Estimated by a model fitted to DFT

compound; method; remark; interfacial work of separation [J/m2]
P63/mmc Tc(10-10) on Pnma PtSi(100); ML-estimated r²SCAN+rVV10; -; 3.8
IrSi(011) (Pnma)/LaCu2(0001) (P6/mmm) interface; ML-estimated r²SCAN+rVV10; -; 2.9
BaAgSb(0001) (P63/mmc)/PbO(100) (Pbcm) interface; ML-estimated r²SCAN+rVV10; -; 0.4
Pm-3m Ti3InN(111) on Fm-3m ThP(100); ML-estimated r²SCAN+rVV10; -; 2.3
Os(0001)/orthorhombic perovskite-type CaSnO3(001); ML-estimated r²SCAN+rVV10; this method failed a lab check: a work of adhesion's change between two substrates; 2.1
SiO2(10-11) (P3221)/ZnSnAs2(110) (I-42d) interface; ML-estimated r²SCAN+rVV10; -; 1.2
LaPt2(110) (Fd-3m)/Pt3Si(10-1) (C2/m) interface; ML-estimated r²SCAN+rVV10; -; 3.9
MoC(10-11) (P-6m2)/WSe2(0001) (P63/mmc) interface; ML-estimated r²SCAN+rVV10; this method failed a lab check: work of separation; 0.9
NaAlF4(010) (Cmcm)/Bi4Si3O12(110) (I-43d) interface; ML-estimated r²SCAN+rVV10; -; 0.5
LiO(0001) (P63/mmc)/Ar(111) (Fm-3m) interface; ML-estimated r²SCAN+rVV10; -; 0.2
Pm-3m LiTl(110) on Pm-3m CoAl(111); ML-estimated r²SCAN+rVV10; -; 2.4
W(100) (Pm-3n)/Pd3Te2(010) (Cmcm) interface; ML-estimated r²SCAN+rVV10; -; 3.4